{"formula": "Ge3SiO8", "sg": "P3221", "case": "P on Si's site", "xc": "ML-r2SCAN with HSE06 band edges", "remark": "further charges may be stable", "(+/0) CTL above the VBM [eV]": 5.12}
{"formula": "Pb₃GeO₅", "sg": "P2₁", "case": "Bi-on-Pb substitution (Bi_Pb)", "xc": "ML-HSE06", "remark": "further charges may be stable", "(+/0) CTL above the VBM [eV]": 3.07}
{"formula": "BaMgPF", "sg": "P4/nmm", "case": "La-on-Ba substitution (La_Ba)", "xc": "ML-HSE06", "remark": "further charges may be stable", "(+/0) CTL above the VBM [eV]": 2.30}
{"formula": "Be2Ge2AsP3", "sg": "C2", "case": "Sb on Ge's site", "xc": "ML-DD-RSH-CAM", "remark": "further charges may be stable", "(+/0) CTL above the VBM [eV]": 1.46}
{"formula": "Rb₂Te₃", "sg": "Cmc2₁", "case": "Rb vacancy (V_Rb)", "xc": "ML-r2SCAN+rVV10 with HSE06 band edges", "remark": "further charges may be stable", "(+/0) CTL above the VBM [eV]": 0.20}
{"formula": "InPO4", "sg": "Cmcm", "case": "Mg on In's site", "xc": "ML-DD-RSH-CAM", "remark": "further charges may be stable", "(+/0) CTL above the VBM [eV]": 1.04}
{"formula": "Cs₄HfO₄", "sg": "P1̄", "case": "O interstitial (Oᵢ)", "xc": "ML-r2SCAN with HSE06 band edges", "remark": "further charges may be stable", "(+/0) CTL above the VBM [eV]": 0.39}
{"formula": "Dy₂S₃ (dysprosium(III) sulfide)", "sg": "C2/m", "case": "S vacancy (V_S)", "xc": "ML-DD-RSH-CAM", "remark": "further charges may be stable; 4f levels left out", "(+/0) CTL above the VBM [eV]": 2.74}